# Learned estimates of DFT results for real and hypothetical materials (not calculations)

When W2Ag3Dy3Se2S8 (space group #4) is calculated with ML-r2SCANh (remark: without LO-TO splitting), the ω_max(Γ) is 413 cm^-1.
We ran ML-r2SCAN+U on MoO3 (space group I41md) (remark: without LO-TO splitting) and found that its ω_max(Γ) is 1023 cm^-1.
We ran ML-r2SCAN on HgSrO2 (space group #166) (remark: without LO-TO splitting) and found that its ω_max(Γ) is 677 cm^-1.
When BiSnPo2 (space group #166) is calculated with ML-r2SCAN+rVV10 (remark: without LO-TO splitting), the ω_max(Γ) is 116 cm^-1.
We ran ML-r2SCAN+rVV10 on C3BiH9 (space group #2) (remark: without LO-TO splitting) and found that its ω_max(Γ) is 3224 cm^-1.
When Sc6Cu10Ge3Ru5Pt12 (space group #81) is calculated with ML-r2SCAN (remark: without LO-TO splitting), the ω_max(Γ) is 299 cm^-1.
When Hf2Y2O5S2 (space group #147) is calculated with ML-r2SCAN (remark: without LO-TO splitting), the ω_max(Γ) is 754 cm^-1.
We ran ML-r2SCAN on GaBP2 (space group #21) (remark: without LO-TO splitting) and found that its ω_max(Γ) is 707 cm^-1.
When Ba4Te3Se (space group #12) is calculated with ML-r2SCAN+rVV10 (remark: without LO-TO splitting), the ω_max(Γ) is 127 cm^-1.
We ran ML-r2SCAN+U on Ba4FeSbO8 (space group Cmmm) (remark: without LO-TO splitting) and found that its ω_max(Γ) is 684 cm^-1.
When FeCa6P5 (space group #193) is calculated with ML-r2SCAN (remark: without LO-TO splitting), the ω_max(Γ) is 373 cm^-1.
We ran ML-r2SCAN on Ca18GeBi6S29 (space group #186) (remark: without LO-TO splitting) and found that its ω_max(Γ) is 360 cm^-1.
We ran ML-r2SCAN on Y4Zn3O9 (space group #155) (remark: without LO-TO splitting) and found that its ω_max(Γ) is 685 cm^-1.
When Sc4SrBaO8 (space group #26) is calculated with ML-r2SCAN (remark: without LO-TO splitting), the ω_max(Γ) is 689 cm^-1.
When Pd2La (space group #74) is calculated with ML-r2SCAN (remark: without LO-TO splitting), the ω_max(Γ) is 167 cm^-1.
When Fe5O3N3 (space group Pmm2) is calculated with ML-r2SCAN (remark: without LO-TO splitting), the ω_max(Γ) is 788 cm^-1.
We ran ML-r2SCAN on In3Y5O12 (space group P1) (remark: without LO-TO splitting) and found that its ω_max(Γ) is 616 cm^-1.
We ran ML-r2SCAN+U on CaTeF6 (space group Fm-3m) (remark: without LO-TO splitting) and found that its ω_max(Γ) is 545 cm^-1.
We ran ML-r2SCAN+rVV10 on ZnHgS2 (space group #33) (remark: without LO-TO splitting) and found that its ω_max(Γ) is 328 cm^-1.
When pseudobrookite-type TiSc2O5 is calculated with ML-r2SCAN+U (remark: without LO-TO splitting), the ω_max(Γ) is 770 cm^-1.
We ran ML-r2SCAN on SrIrO3 (space group Pnma) (remark: without LO-TO splitting) and found that its ω_max(Γ) is 648 cm^-1.
When NO3Ag (space group #19) is calculated with ML-r2SCAN+rVV10 (remark: without LO-TO splitting), the ω_max(Γ) is 1530 cm^-1.
We ran ML-PBEsol+U on GaCuCa3N6 (space group #15) (remark: without LO-TO splitting) and found that its ω_max(Γ) is 1452 cm^-1.
We ran ML-r2SCAN on MgSnIn2O6 (space group #148) (remark: without LO-TO splitting) and found that its ω_max(Γ) is 636 cm^-1.